Estimates for ideal, clean interfaces

With ML-r²SCAN+rVV10, we obtain for Pm-3m Ba3SnO(100) on Pa-3 CoS2(100) an ideal work of separation (W_sep) of 2.05 J/m2.
With ML-r²SCAN+rVV10, we obtain for a film of cubic BaMoO3(100) on B20 PdGa(100) an ideal work of separation (W_sep) of 1.43 J/m2.
With ML-r²SCAN+rVV10, we obtain for Li(110) on Ti-ended PbTiO3(100) (tetragonal perovskite structure) (remark: this method failed a lab check: a work of adhesion's change between two substrates) a separation work of 1.98 J/m2.
With ML-r²SCAN+rVV10, we obtain for I4/mcm W2B(101) on C2/m CoGe(001) an ideal work of separation (W_sep) of 4.59 J/m2.
Calculations on a film of cubic BaF2(110) on cubic FeSi(110) with ML-r²SCAN+rVV10 yield an ideal work of separation (W_sep) of 0.64 J/m2.
With ML-r²SCAN+rVV10, we obtain for a Sr(111)/YAlO3(001) stack (remark: this method failed a lab check: a work of adhesion's change between two substrates) a separation work of 0.99 J/m2.
With ML-r²SCAN+rVV10, we obtain for a film of MAX-phase Ti2AlN(0001) on hexagonal Sm(0001) an ideal work of separation (W_sep) of 3.1 J/m2.
Calculations on a film of orthorhombic FeB(110) on tetragonal TiAlN2(110) [rock salt (100)] with ML-r²SCAN+rVV10 yield an ideal work of separation (W_sep) of 2.04 J/m2.
Calculations on a film of tetragonal Ir3Si(101) on 4H-CdBr2(0001) with ML-r²SCAN+rVV10 (remark: this method failed a lab check: work of separation) yield an ideal work of separation (W_sep) of 0.38 J/m2.
Calculations on a film of cubic YMg(110) on cubic TmMg(100) with ML-r²SCAN+rVV10 yield an ideal work of separation (W_sep) of 1.98 J/m2.
Calculations on a film of rhombohedral Y2C(10-14) on cubic LuNiSb(110) with ML-r²SCAN+rVV10 (remark: this method failed a lab check: work of separation) yield an ideal work of separation (W_sep) of 1.84 J/m2.
With ML-r²SCAN+rVV10, we obtain for Im-3m Nb(110) on I41/amd LuPO4(110) (remark: this method failed a lab check: work of separation) an ideal work of separation (W_sep) of 1.33 J/m2.